Surrogate-model predictions

{"formula": "monoclinic HfO2", "sg": "P21/c, No. 14", "case": "(Lu_{Hf} + O_{i}) complex", "xc": "surrogate HSE06", "remark": "shallow levels aren't counted", "donor level (+1/0) above E_v [eV]": 1.19}
{"formula": "wurtzite AlN", "sg": "P63mc, No. 186", "case": "(Sc_{Al} + Cl_{i}) complex", "xc": "ML-estimated HSE06", "remark": "shallow levels aren't counted", "acceptor level (0/-1) above E_v [eV]": 3.17}
{"formula": "θ-Al2O3", "case": "(Ta_{Al} + V_{O}) complex", "xc": "estimated HSE06", "remark": "shallow levels aren't counted", "double acceptor level (-1/-2) above E_v [eV]": 6.23}